ML-HSE06 predicts that Li3LaO3 (P21/c) has an electronic permittivity of 3.5. ML-r²SCAN+rVV10 with HSE06 band edges gives cubic SnTe(111) contacted by AlB2-type ThNi2(10-10) (remark: this method failed a lab check) an electron barrier of 0.3 eV. ML-r2SCAN gives a pair of Pt_In and In_Pt antisite defects in PtIn2S4 (I-4) (charge: 0) an energy to exchange two nearby atoms of 1.6 eV. ML-r2SCAN predicts that PbCrPa2O8 (Cmmm) has a shear modulus of 62 GPa. ML-r2SCAN gives Y19CoCu14Se11 (P2/c) a plasma frequency of 2.0 eV. ML-RPBE predicts that a (100)-oriented Ti2MnIr surface (Fm-3m) has an adsorption energy of O by RPBE of -2.4 eV. ML-r2SCAN gives the a-ZrO2–Cu3La interface (remark: a learned potential made the glass) a unrelaxed work of separation of 2.9 J/m². an ML model of a learned potential gives amorphous As60Ta26La14 oxide a density of 5.0 g/cm³. ML-r²SCAN+rVV10 predicts that Rb5Au3O2 (Pbam) has a hole mass of 5 m_e. ML-r2SCAN gives MgCuB2As4 (I-4) a formation energy of 0.0 eV/atom. ML-r2SCAN gives amorphous P74B12Al14 (remark: a learned potential made the glass; the modulus is about 15% above a fully relaxed glass's) a Young's modulus of 69 GPa. ML-r2SCAN predicts that YMnGa (Pnma) has a shear modulus of 52 GPa. ML-RPBE predicts that a (001)-oriented MgNiIn surface (Pnma) has an adsorption energy of H by RPBE of -0.2 eV. ML-r²SCAN, quasi-harmonic to first order gives AuNi4 (Cmmm) a mean linear thermal expansion at 300 K by r2SCAN of 13 10⁻⁶/K. ML-r2SCAN predicts that BaPdBi3 (Pmn21) has a phonon-limited resistivity at 300 K of 90 μΩ cm. ML-r2SCAN predicts that CaPt2P2 (I4/mmm) has a plasma frequency of 4.8 eV. ML-HSE06 + SOC predicts that GaAsSb (Sb content 43.75%)/Al0.25Ga0.75As0.5625P0.4375, strained to GaAs (110) (remark: this method failed a lab check) has an electron barrier from the first layer into the second of 0.2 eV. ML-RPBE predicts that a (101)-oriented CaMn2Pb9O16 surface (I41/a) has an adsorption energy of CO by RPBE of -0.3 eV. ML-HSE06 + SOC predicts that Si0.46875Ge0.53125/In0.25Al0.75P on Al0.4375Ga0.5625As0.5625Sb0.4375(110) (remark: this method failed a lab check) has an electron barrier from the first layer into the second of 0.3 eV. ML-r²SCAN+rVV10 with HSE06 band edges predicts that orthorhombic Sr3P4(110) contacted by fcc Ag(100) (remark: this method failed a lab check) has an electron barrier of 0.5 eV. ML-r2SCAN predicts that the V–Si exchange defect in Fe2VSi (P4/mmm) (charge: 0) has an energy to exchange two nearby atoms of 1.0 eV. ML-r²SCAN+rVV10 gives a (100)-oriented Zr2O5 surface (Pmmn) (from the bulk band edges) an ionization energy of 6.4 eV. ML-r2SCAN predicts that Cu2ScAlO4 (P-3m1) has a mean electron effective mass of 0.8 m_e. ML-HSE06 gives Tl2Ra(SeO4)2 (P21) an estimated band gap of 5.1 eV.